Q: What does ML-r²SCAN+rVV10 with HSE06 band edges give for W(110)/MgTiO3(10−14)?
A: The electron barrier is 0.95 eV.

Task: estimate the ML-r²SCAN+rVV10 with HSE06 band edges result for Ti(0001)/BeO(10−10).
Answer: electron barrier 4.59 eV

Q: What does ML-r²SCAN+rVV10 with HSE06 band edges give for W(110) on Bi2O3(010) (bismite structure)?
A: The electron barrier is 1.04 eV.

Q: What does ML-r²SCAN+rVV10 with HSE06 band edges give for Os(0001) on TiO2-ended BaTiO3(001) (cubic perovskite structure)?
A: The electron barrier is 0.19 eV.

Task: estimate the ML-r²SCAN+rVV10 with HSE06 band edges result for Ta(110)/Sr-terminated SrHfO3(101).
Answer: electron barrier 1.24 eV

Q: What does ML-r²SCAN+rVV10 with HSE06 band edges give for Au(111)/MgGa2O4(001)?
A: The electron barrier is 2.26 eV.

Q: What does ML-r²SCAN+rVV10 with HSE06 band edges give for NiAl(110)/corundum-type In2O3(0001)?
A: The electron barrier is -0.61 eV.

Q: What does ML-r²SCAN+rVV10 with HSE06 band edges give for Pb(111)/BeAl2O4(100)?
A: The electron barrier is 4.86 eV.

Q: What does ML-r²SCAN+rVV10 with HSE06 band edges give for Sr(001)/BaO-terminated BaZrO3(001)?
A: The electron barrier is 0.23 eV.

Q: What does ML-r²SCAN+rVV10 with HSE06 band edges give for Mo(110) on Sr-ended SrHfO3(010) (orthorhombic perovskite structure)?
A: The electron barrier is 1.75 eV.

Task: estimate the ML-r²SCAN+rVV10 with HSE06 band edges result for Ag(111)/CaTiO3(001).
Answer: electron barrier 0.37 eV

Task: estimate the ML-r²SCAN+rVV10 with HSE06 band edges result for Sn(100) on ZrO2(111) (baddeleyite structure).
Answer: electron barrier 1.23 eV

Task: estimate the ML-r²SCAN+rVV10 with HSE06 band edges result for TiN(001)/MoO3(100).
Answer: electron barrier 0.37 eV

Q: What does ML-r²SCAN+rVV10 with HSE06 band edges give for Pb(001) on MgTiO3(0001) (ilmenite structure)?
A: The electron barrier is 1.99 eV.

Q: What does ML-r²SCAN+rVV10 with HSE06 band edges give for Na(110) on MgF2(101) (rutile structure)?
A: The electron barrier is 1.58 eV.

Q: What does ML-r²SCAN+rVV10 with HSE06 band edges give for Sb(0001)/CaMoO4(112)?
A: The electron barrier is 0.79 eV.

Q: What does ML-r²SCAN+rVV10 with HSE06 band edges give for CuAu(101)/MgCO3(10−14)?
A: The electron barrier is 3.09 eV.

Q: What does ML-r²SCAN+rVV10 with HSE06 band edges give for Cr(110)/MgO(001)?
A: The electron barrier is 2.91 eV.

Task: estimate the ML-r²SCAN+rVV10 with HSE06 band edges result for Pb(001)/YAlO3(001).
Answer: electron barrier 3.47 eV

Task: estimate the ML-r²SCAN+rVV10 with HSE06 band edges result for Ti(0001) on YF3(111) (β-YF3 structure).
Answer: electron barrier 3.09 eV

Q: What does ML-r²SCAN+rVV10 with HSE06 band edges give for Ru(0001)/Ca-terminated CaTiO3(010)?
A: The electron barrier is 1.05 eV.

Task: estimate the ML-r²SCAN+rVV10 with HSE06 band edges result for Al(001)/Hf-terminated SrHfO3(010).
Answer: electron barrier 1.74 eV

Task: estimate the ML-r²SCAN+rVV10 with HSE06 band edges result for Cd(0001) on LiGaO2(010) (β-NaFeO2 structure).
Answer: electron barrier 1.54 eV

Q: What does ML-r²SCAN+rVV10 with HSE06 band edges give for Li(110)/PbF2(111)?
A: The electron barrier is 1.33 eV.

Q: What does ML-r²SCAN+rVV10 with HSE06 band edges give for CoAl(110) on C(111) (diamond structure)?
A: The electron barrier is 4.00 eV.

Q: What does ML-r²SCAN+rVV10 with HSE06 band edges give for CoAl(110)/SrO(110)?
A: The electron barrier is 1.53 eV.

Task: estimate the ML-r²SCAN+rVV10 with HSE06 band edges result for Cd(0001) on BaO-ended BaTiO3(001) (cubic perovskite structure).
Answer: electron barrier 1.35 eV

Task: estimate the ML-r²SCAN+rVV10 with HSE06 band edges result for Sb(0001)/ZrSiO4(100).
Answer: electron barrier 2.04 eV

Task: estimate the ML-r²SCAN+rVV10 with HSE06 band edges result for Sn(100)/Na2O(111).
Answer: electron barrier 2.13 eV

Task: estimate the ML-r²SCAN+rVV10 with HSE06 band edges result for Os(0001)/Nb2O5(111).
Answer: electron barrier 0.76 eV

Q: What does ML-r²SCAN+rVV10 with HSE06 band edges give for Ni(111)/ZnF2(100)?
A: The electron barrier is 1.87 eV.

Q: What does ML-r²SCAN+rVV10 with HSE06 band edges give for Pt(001) on InTaO4(010) (wolframite structure)?
A: The electron barrier is 2.30 eV.